compound  method  remark  Schottky barrier Φn [eV]
FeNi(101)/MgAl2O4(110) contact  ML-r²SCAN+rVV10 with HSE06 band edges  this method failed a lab check  3.28